Surrogate-model predictions

We ran ML-estimated r²SCAN+rVV10 on a cubic MgAg(110)/rhombohedral Bi(0001) stack and found that its W_sep is 0.77 J/m^2.

We ran ML-estimated r²SCAN+rVV10 on Pn-3m Ag2O(100) on P212121 Ag2GeO3(001) and found that its W_sep is 1.58 J/m^2.